ML-DFT-r2SCAN gives tetragonal Sc₅W₄ [I4/mmm] an electronic DOS g(EF) of 0.92 per eV per atom.
ML-DFT-r2SCAN predicts that Ac6PS5 [C2/m] has an electronic DOS g(EF) of 0.452 per eV per atom.
ML-DFT-r2SCAN predicts that orthorhombic ScZrAu₆ [Pmm2] has an electronic DOS g(EF) of 0.382 per eV per atom.
ML-r²SCAN+rVV10 predicts that monoclinic PtSn₂Sb₃ [P2₁/m] has an electronic DOS g(EF) of 0.324 per eV per atom.